Output of a DFT surrogate for materials that may not exist (not calculations).

Crystal	Space group	Method	Remark	Result
Ca3In3Sn7Bi18	P-62m	ML-r2SCAN+rVV10	-	formation energy per atom -0.10 eV/atom
amorphous Nb-O-N (N/(N+O) = 0.28)	-	ML-r2SCAN+rVV10	a learned potential made the glass	formation energy per atom (E_form) -2.37 eV/atom